Tl2HfO3 (Pnma)
functional: ML-r²SCAN
hole mass: 1.64 m_e

cubic ScNbS4 (#217)
functional: ML-r2SCAN+rVV10
hole mass: 0.92 m_e

triclinic Ba5In10Te10S6O4 (#2), carriers: holes
functional: ML-HSE06 with spin-orbit coupling where it matters, averaged at 300 K, over all directions
mean hole mass in HSE06: 1.34 mₑ

monoclinic Zn4Al2O7 (#5)
functional: ML-r²SCAN
hole mass: 2.81 m_e

monoclinic Ce2Np2N7 (#14)
functional: ML-r²SCAN
hole mass: 7.7 m_e

Al3PSe3 (Cmc21)
functional: ML-r²SCAN
hole mass: 1.15 m_e

Ba4B8SeO19 (Cc)
functional: ML-r²SCAN
hole mass: 15.0 m_e

tetragonal HgBe3Se4 (#121)
functional: ML-HSE06 with spin-orbit coupling where it matters, averaged at 300 K, over all directions
mean hole mass in HSE06: 0.62 mₑ